Estimates from a network trained on simulations (not simulated directly):

With ML-r2SCAN, we obtain for orthorhombic La<sub>2</sub>AuInO<sub>5</sub> [Pnma] (remark: without LO-TO splitting) an ω<sub>max</sub>(Γ) of 630 1/cm.
With ML-r²SCAN+U, we obtain for CeNdGe7C7O24 [Cmc21] (remark: without LO-TO splitting) an ω<sub>max</sub>(Γ) of 1864 1/cm.
With ML-r2SCAN, we obtain for monoclinic Pr<sub>2</sub>YTa<sub>3</sub>O<sub>12</sub> [P2<sub>1</sub>] (remark: without LO-TO splitting) an ω<sub>max</sub>(Γ) of 868 1/cm.
With ML-r2SCAN, we obtain for triclinic Cs<sub>2</sub>Ir<sub>5</sub>O<sub>10</sub> [P-1] (remark: without LO-TO splitting) an ω<sub>max</sub>(Γ) of 680 1/cm.
Calculations on monoclinic C<sub>14</sub>H<sub>14</sub>BrNO<sub>2</sub> [Cc] with ML-r2SCAN (remark: without LO-TO splitting) yield an ω<sub>max</sub>(Γ) of 3167 1/cm.
With ML-r²SCANh, we obtain for trigonal Sr<sub>4</sub>Zn<sub>4</sub>Te<sub>2</sub>Se<sub>5</sub>S [P3m1] (remark: without LO-TO splitting) an ω<sub>max</sub>(Γ) of 293 1/cm.
With ML-r2SCAN, we obtain for tetragonal AsGaO<sub>4</sub> [I4<sub>1</sub>md] (remark: without LO-TO splitting) an ω<sub>max</sub>(Γ) of 852 1/cm.
With ML-r2SCAN, we obtain for monoclinic Sr<sub>2</sub>Sc<sub>2</sub>O<sub>5</sub> [Cc] (remark: without LO-TO splitting) an ω<sub>max</sub>(Γ) of 686 1/cm.
With ML-r2SCAN, we obtain for cubic TaBa<sub>3</sub> [Fm-3m] (remark: without LO-TO splitting) an ω<sub>max</sub>(Γ) of 143 1/cm.
Calculations on MgFeO2 [Fddd] with ML-r2SCAN (remark: without LO-TO splitting) yield an ω<sub>max</sub>(Γ) of 551 1/cm.
Calculations on trigonal Sc<sub>5</sub>Ti<sub>3</sub>As<sub>4</sub>S<sub>2</sub> [P3m1] with ML-r2SCAN (remark: without LO-TO splitting) yield an ω<sub>max</sub>(Γ) of 363 1/cm.
Calculations on Na2CoC2 [P-3m1] with ML-r2SCAN (remark: without LO-TO splitting) yield an ω<sub>max</sub>(Γ) of 1719 1/cm.
With ML-r²SCAN+rVV10, we obtain for trigonal BaCaAg<sub>2</sub>As<sub>2</sub> [P-3m1] (remark: without LO-TO splitting) an ω<sub>max</sub>(Γ) of 195 1/cm.
With ML-r2SCAN, we obtain for tetragonal Rb<sub>4</sub>Na<sub>2</sub>Ge<sub>3</sub>F<sub>18</sub> [I-42m] (remark: without LO-TO splitting) an ω<sub>max</sub>(Γ) of 636 1/cm.
With ML-r²SCAN+U, we obtain for trigonal La<sub>3</sub>Cr<sub>3</sub>Fe<sub>6</sub>Co<sub>2</sub>Rh<sub>4</sub>O<sub>20</sub> [P-3m1] (remark: without LO-TO splitting) an ω<sub>max</sub>(Γ) of 702 1/cm.
Calculations on orthorhombic CsLuCdTe<sub>3</sub> [Cmcm] with ML-r2SCAN (remark: without LO-TO splitting) yield an ω<sub>max</sub>(Γ) of 166 1/cm.